Within ML-r2SCAN+rVV10, amorphous Hf68Ge32 oxide (remark: a learned potential made the glass) is found to have a Young's modulus E of 120 GPa.

Fe₀.₇₆P₀.₁₇Ti₀.₀₇ metallic glass was studied in ML-r2SCAN (remark: a learned potential made the glass; the modulus is about 15% above a fully relaxed glass's), where its Young's modulus E equals 145 GPa.

Within ML-HSE06, Nb2BiClO6F2 (space group P21/m) is found to have a predicted bandgap of 3.5 eV.

Within ML-r2SCAN+rVV10, AcTl₅Ga₂S₇ (space group I4₁/amd) is found to have a G of 14 GPa.

Within ML-r2SCAN, amorphous silicon aluminum oxynitride (Si₀.₈₂Al₀.₁₈O₀.₆₇₄N₀.₈₂₄) (remark: a learned potential made the glass) is found to have a static k value of 7.2.

Within ML-r2SCAN+rVV10, CaSc₆Cu₄Hg₂As₂ (space group Pm) is found to have a bulk modulus B0 of 85 GPa.

Within ML-r2SCAN+rVV10, a film of Pt₃Sn(111) on tantalum hemicarbide (011̄2) (anti-CdI2 type) (remark: this method failed a lab check) is found to have a separation work of 4.1 J m-2.

CuAu(101) on MgWO4(010) (wolframite structure) was studied in ML-r2SCAN+rVV10 with HSE06 band edges, where its Schottky barrier to the conduction band equals 1.2 eV.